Surrogate-model predictions

crystal & space group & system & theory & result \\
\hline
monoclinic HfO$_2$ & P2$_1$/c, monoclinic & pair made of Mn at the Hf position and Ti at the Hf position & estimated hybrid DFT (HSE06) & complex binding energy (Mn$_{Hf}^{2+}$ + Ti$_{Hf}^{0}$ -> (Mn$_{Hf}$–Ti$_{Hf}$)$^{2+}$, positive if bound) 0.16 eV \\
GaN & - & pair made of Ag at the Ga position and As at the N position & ML-hybrid DFT (HSE06) & complex binding energy (neutral defects, positive if bound) 1.29 eV \\
3C-SiC & - & vacancy-assisted diffusion of substitutional H on Si sites, charge state +1 & surrogate hybrid DFT (HSE06) & migration barrier 4.96 eV \\